# Learned estimates of DFT results for materials that may not exist

ML-r²SCAN+rVV10 with HSE06 band edges gives I4/m Ti5Te4(110) on I-42d CuGaS2(101) (remark: this method failed a lab check) an n-type Schottky barrier of 0.96 eV.
ML-DFT (PBEsol) predicts that Ca₈Y₇ThSi₁₄Ge₂(101̄2) in P6₃/mmc has an E_surf of 1.15 J m⁻².
ML-r²SCAN+rVV10 predicts that a-In₀.₈₁Te₀.₁₄Sb₀.₀₅ (remark: a learned potential made the glass) has a density ρ of 6.36 g/cm^3.
ML-HSE06 + SOC gives the In₀.₂₅Al₀.₇₅As₀.₆₈₇₅Sb₀.₃₁₂₅/HgₓZn₁₋ₓSe (x = 0.3125) interface, pseudomorphic on InP(001) (remark: this method failed a lab check) a conduction band offset of Hg₀.₃₁₂₅Zn₀.₆₈₇₅Se with respect to In₀.₂₅Al₀.₇₅As₀.₆₈₇₅Sb₀.₃₁₂₅ of -0.99 eV.
ML-HSE06 + SOC predicts that the In₀.₉₃₇₅Al₀.₀₆₂₅As₀.₅P₀.₅/In₀.₅₆₂₅Ga₀.₄₃₇₅As₀.₈₁₂₅P₀.₁₈₇₅ interface, pseudomorphic on GaAs(110) (remark: this method failed a lab check) has a conduction band offset of In₀.₅₆₂₅Ga₀.₄₃₇₅As₀.₈₁₂₅P₀.₁₈₇₅ with respect to In₀.₉₃₇₅Al₀.₀₆₂₅As₀.₅P₀.₅ of 0.03 eV.
ML-DFT (r2SCAN) gives CuAsO₂ in C2 (remark: without LO-TO splitting) a highest optical phonon frequency at Γ of 776 1/cm.
ML-DFT (r2SCAN) predicts that Ca₂CdTe₃(0 1 7) in Pnma has an E_surf of 0.37 J m⁻².
ML-DFT (r2SCAN) gives Co₃RhSn₃Ge₃Te₆ in R3 a predicted bandgap of 0.64 eV.
ML-DFT (r2SCAN) gives Nb₃Ni deposited on ZrO₂ (remark: a learned potential made the glass; this method failed a lab check) a Φm,eff of 3.95 eV.
ML-r²SCAN+rVV10 gives Si₁₆H₁₅SeZr₂O₄ in P1̄ a formation energy from the elements of -0.52 eV atom⁻¹.
ML-r²SCAN on a learned potential's paths predicts that Cu migration by the interstitial mechanism in CuBi3 in Pnma (path: the easiest) has a diffusion barrier of 0.26 eV.
ML-RPBE gives La₃Pd₁₂ThSe₁₆(2 0 1) in Fm3̄ a DFT-RPBE CO adsorption energy of -0.84 eV.
ML-r²SCAN+rVV10 predicts that the In(101) (I4/mmm)/CrB(111) (Cmcm) interface (remark: this method failed a lab check) has an ideal work of separation (W_sep) of 2.00 J m⁻².
ML-DFT (r2SCAN) predicts that Ca₃Gd₄O₉ in R3 has a predicted bandgap of 3.97 eV.
ML-DFT (r2SCAN) gives Er₄WN₄(2 3 1) in I4/m a work function Φ of 2.53 eV.
ML-DFT (r2SCAN) predicts that PaPt₂In in P2₁/m has a formation energy from the elements of -0.90 eV atom⁻¹.
ML-r²SCAN+rVV10 predicts that C10H15NO2S in P21 has an effective hole mass of 9.7 m₀.
ML-r²SCAN+rVV10 predicts that AgS₂Se₆ in C2/c has an ωp of 1.33 eV.
ML-DFT (r2SCAN) predicts that amorphous Fe67P16B12Co5 (remark: a learned potential made the glass) has a per-atom formation energy of -0.09 eV atom⁻¹.
ML-r²SCAN+rVV10 with HSE06 band edges gives R-3 CaSnO3(0001) on P63/mmc MoTe2(0001), fit 2 a valence band offset of CaSnO₃ with respect to MoTe₂ of -0.95 eV.
ML-DFT (r2SCAN) gives CdSi₂GeN₂O₆ in P2/m a formation energy from the elements of -1.85 eV atom⁻¹.
ML-r²SCAN+rVV10 with HSE06 band edges gives a Ga(010) coating on Li₃PO₄(010) (lithiophosphate type) an n-type Schottky barrier of 4.71 eV.
ML-DFT (r2SCAN) gives the HfB₂–Ga₂AsSb(001) interface an interface energy per unit area of 2.02 J m⁻².
ML-r²SCAN+rVV10 predicts that the SiC(110) (F4̄3m)/Cu₃TaTe₄(110) (P4̄3m) interface, lattice match 2 (remark: this method failed a lab check) has an ideal work of separation (W_sep) of 1.17 J m⁻².